Estimates for ideal, clean interfaces

Task: estimate the surrogate r2SCAN+rVV10 result for the Fm-3m Rh$_{2}$P(110)/P6$_{3}$mc MgTe(11-20) interface (remark: this method failed a lab check: work of separation).
Answer: work of separation 1.09 J m-2

Task: estimate the surrogate r2SCAN+rVV10 result for Sc(0001)/antifluorite-structured Li$_{2}$O(110) (remark: this method failed a lab check: a work of adhesion's change between two substrates).
Answer: work of separation 1.62 J m-2

Q: What does surrogate r2SCAN+rVV10 give for the P-6m2 WC(10-10)/Imma Zn$_{2}$SnO$_{4}$(010) [spinel (110)] interface (remark: this method failed a lab check: work of separation)?
A: The work of separation is 2.29 J m-2.

Q: What does surrogate r2SCAN+rVV10 give for Fm-3m TaC(100) on Fm-3m LaSb(100)?
A: The work of separation is 1.12 J m-2.

Task: estimate the surrogate r2SCAN+rVV10 result for Al(111) on CaTiO3(001) (orthorhombic perovskite structure) (remark: this method failed a lab check: a work of adhesion's change between two substrates).
Answer: work of separation 1.12 J m-2

Task: estimate the surrogate r2SCAN+rVV10 result for Ag(001)/K2NiF4-structured Sr$_{2}$TiO$_{4}$(001) (remark: this method failed a lab check: a work of adhesion's change between two substrates).
Answer: work of separation 0.7 J m-2

Q: What does surrogate r2SCAN+rVV10 give for the Pnma Cd$_{2}$GeAs$_{4}$(001)/P6$_{3}$mc CdSe(11-20) interface?
A: The work of separation is 0.44 J m-2.

Q: What does surrogate r2SCAN+rVV10 give for the Pnma CoB(001)/P6$_{3}$/mmc MgMoN$_{2}$(0001) interface (remark: this method failed a lab check: work of separation)?
A: The work of separation is 3.01 J m-2.